## cubic Ca3AuS (space group No. 221)
ML-r2SCAN results
reflectivity (450 nm): 18 %

## tetragonal Ba3Al2O6 (space group No. 139), T = 300 K
ML-r2SCAN+U results
median phonon MFP for thermal transport: 24 nm

## AgScCr2O8 (space group P-3m1)
ML-r2SCAN+U shifted to the HSE06 gap results
direct-transition absorption onset at α = 10 × 10⁴ cm⁻¹: 3.3 eV

## trigonal Fr2KCrH6 (space group No. 164)
ML-r2SCAN results
D_calc: 4.2 g/cm3

## Ag2LuBO4 (space group I-4)
ML-r2SCAN results
max. longitudinal piezo coefficient d: 5 pC/N

## GeNb4O12 (space group P1)
ML-r2SCAN+U shifted to the HSE06 gap results
Abbe coefficient: 23

## YAl4Pd5 (space group P4/mmm)
ML-r2SCAN results
hyperbolic spectral bandwidth Δ(ħω): 0.00 eV

## monoclinic Pb2VCrO6 (space group No. 12)
ML-r2SCAN+U shifted to the HSE06 gap results
birefringence (λ = 589 nm): 0.09